Formula, Symmetry, Theory, Energy separation of the spin-split valence bands [meV]
Ag2Pb3Br8, C2/m, ML-r2SCAN with spin–orbit coupling, 0.00
LaAgSe2O8, "P-1, triclinic", ML-r2SCAN with spin–orbit coupling, 0.00